Machine-learning estimates, not calculations

Task: estimate the surrogate r2SCAN+rVV10 result for cubic Cu<sub>3</sub>Au (110) on face-centered cubic aluminum (110).
Answer: work of separation W<sub>sep</sub> 2.7 J/m²

Task: estimate the surrogate r2SCAN+rVV10 result for hexagonal cobalt (10-10) on cubic SiGe (110) (remark: this method failed a lab check: work of separation).
Answer: work of separation W<sub>sep</sub> 3.02 J/m²

Task: estimate the surrogate r2SCAN+rVV10 result for R32 Ni3Se2(11-20) on Fm-3m ThGe(100).
Answer: work of separation W<sub>sep</sub> 2.94 J/m²

Task: estimate the surrogate r2SCAN+rVV10 result for Fd-3m LuIr2(110) on R-3c IrF3(01-12) (remark: this method failed a lab check: work of separation).
Answer: work of separation W<sub>sep</sub> 2.82 J/m²

Task: estimate the surrogate r2SCAN+rVV10 result for P63/mcm Sc5Ge3(0001) on F-43m GaAs(111)B (remark: this method failed a lab check: work of separation).
Answer: work of separation W<sub>sep</sub> 2.47 J/m²

Q: What does surrogate r2SCAN+rVV10 give for Mg-terminated cubic perovskite-type potassium magnesium fluoride (001) with a scandium (0001) overlayer (remark: this method failed a lab check: a work of adhesion's change between two substrates)?
A: The work of separation W<sub>sep</sub> is 0.9 J/m².

Q: What does surrogate r2SCAN+rVV10 give for full-Heusler Co<sub>2</sub>MnAl (100) on cubic cobalt chromite (100) (remark: this method failed a lab check: work of separation)?
A: The work of separation W<sub>sep</sub> is 3.06 J/m².

Task: estimate the surrogate r2SCAN+rVV10 result for P21/m Pt6Si5(001) on P3121 BiPO4(10-10) (remark: this method failed a lab check: work of separation).
Answer: work of separation W<sub>sep</sub> 1.36 J/m²

Q: What does surrogate r2SCAN+rVV10 give for I4mm BaSrTi2O6(110) [perovskite (100)] on Fm-3m BaTe(100)?
A: The work of separation W<sub>sep</sub> is 0.65 J/m².

Q: What does surrogate r2SCAN+rVV10 give for cubic TbHg (110) on monoclinic Ni<sub>3</sub>Sn<sub>4</sub> (001)?
A: The work of separation W<sub>sep</sub> is 2.13 J/m².

Q: What does surrogate r2SCAN+rVV10 give for cubic vanadium dihydride (110) on CsCl-type TbMg (100)?
A: The work of separation W<sub>sep</sub> is 2.57 J/m².

Q: What does surrogate r2SCAN+rVV10 give for monoclinic strontium metaniobate (010) on cubic Cu<sub>3</sub>VS<sub>4</sub> (110)?
A: The work of separation W<sub>sep</sub> is 0.62 J/m².

Task: estimate the surrogate r2SCAN+rVV10 result for tetragonal strontium disulfide (112) on orthorhombic iron diselenide (101).
Answer: work of separation W<sub>sep</sub> 0.68 J/m²

Task: estimate the surrogate r2SCAN+rVV10 result for Pm-3m LaZn(110) on Ia-3 Y2O3(110) (remark: this method failed a lab check: work of separation).
Answer: work of separation W<sub>sep</sub> 2.02 J/m²

Q: What does surrogate r2SCAN+rVV10 give for scheelite-type barium tungstate (101) with a platinum (111) overlayer (remark: this method failed a lab check: a work of adhesion's change between two substrates)?
A: The work of separation W<sub>sep</sub> is 0.63 J/m².

Task: estimate the surrogate r2SCAN+rVV10 result for CsCl-type ErMg (110) on rhombohedral CaSnF<sub>6</sub> (01-12) (remark: this method failed a lab check: work of separation).
Answer: work of separation W<sub>sep</sub> 3.83 J/m²